Estimates, from a fitted model

Each compound, then its ML-estimated formation enthalpy [eV/atom]
CeGaN2: -1.27
H2LiNdCl6: -1.83
Dy3V4: 0.03
ZrAl0.9Zn2.1: -0.48
BiSb0.147As0.003: 0.00
MgHfS3O12 (Pna2_1, #33): -2.17
Zn2Ag: -0.07
Fe2.272Co0.568Al0.04O4 (Fd-3m, #227): -1.67